Surrogate-model predictions

crystal  space group  case  functional  remark  result
α-Al2O3  -  C on the O sublattice directly beside an interstitial Cl atom  ML-HSE06  shallow levels aren't counted  location of ε(-1/-3) above the valence band edge 5.82 eV
monoclinic Ga2O3  -  Ti-on-Ga substitution directly beside Mo on the Ga sublattice  ML-estimated HSE06  shallow levels aren't counted  energy of the +3/+2 transition above the valence band top 1.69 eV
wurtzite ZnO  -  nearest-neighbor pair of a Li atom at an interstitial site and C at an O site  ML-estimated HSE06  shallow levels aren't counted  +3/+1 level, VBM-referenced 0.4 eV
sinoite (Si2N2O)  -  Al_Si-Ga_O complex  estimated HSE06  shallow levels aren't counted  +4/+2 ionization level above the VBM 0.36 eV
rutile SnO2  P42/mnm  complex of As replacing an O atom and Si substituting for O  estimated HSE06  shallow levels aren't counted  ε(+1/-1) above the valence band maximum 2.77 eV
monoclinic HfO2  P21/c  nearest-neighbor pair of substitutional P on the O sublattice and substitutional Cd on the Hf sublattice  ML-HSE06  shallow levels aren't counted  ε(+5/+3) − E_V 1.07 eV
rhombohedral LaAlO3  -  substitutional As on the La site adjacent to interstitial O  surrogate HSE06  shallow levels aren't counted  transition level above valence band (-2/-4) 4.3 eV
wurtzite GaN  -  complex of potassium on the gallium site and an iron interstitial  ML-HSE06  shallow levels aren't counted  +1/0 level relative to the VBM 1.13 eV